# ML estimates for materials that may not exist (not simulated directly)

When tetragonal Mn2Cd2C3N3 (space group P4/m, tetragonal) is calculated with ML-r2SCAN meta-GGA, the shear modulus G is 23.4 GPa.